ML-r2SCAN+rVV10 shifted to the HSE06 gap gives Ba2Cu2Cd2S5 (space group C2/m) an estimated absorption onset energy minus bandgap of 0.141 eV.
ML-r2SCAN+rVV10 shifted to the HSE06 gap predicts that SrAsS3 (space group #14) has an estimated absorption onset energy minus bandgap of 0.128 eV.
ML-r2SCAN+rVV10 shifted to the HSE06 gap gives BaCuAsSe4 (space group #82) an estimated absorption onset energy minus bandgap of 0.202 eV.
ML-r2SCAN+rVV10 shifted to the HSE06 gap gives Rb2NpLuTe4 (space group #10) an estimated absorption onset energy minus bandgap of 0.229 eV.
ML-r2SCAN shifted to the HSE06 gap gives Al4Ge3S12 (space group R3c) an estimated absorption onset energy minus bandgap of 0.243 eV.
ML-r2SCAN shifted to the HSE06 gap predicts that Ca3Pd2O6 (space group #15) has an estimated absorption onset energy minus bandgap of 0.134 eV.
ML-r2SCAN shifted to the HSE06 gap gives Cu2TiO4 (space group #1) an estimated absorption onset energy minus bandgap of 0.113 eV.
ML-r2SCAN shifted to the HSE06 gap gives TaCoMn (space group #114) an estimated absorption onset energy minus bandgap of 0.247 eV.
ML-r2SCAN shifted to the HSE06 gap gives Sc4Hf3O12 (space group P-3m1) an estimated absorption onset energy minus bandgap of 0.379 eV.
ML-r2SCAN+U shifted to the HSE06 gap gives AsVO4 (space group #13) an estimated absorption onset energy minus bandgap of 0.161 eV.
ML-r2SCAN+rVV10 shifted to the HSE06 gap predicts that C14H14N2O4Mg (space group P-1) has an estimated absorption onset energy minus bandgap of 0.059 eV.
ML-r2SCAN+rVV10 shifted to the HSE06 gap predicts that C7H2GeBr2Cl (space group #11) has an estimated absorption onset energy minus bandgap of 0.156 eV.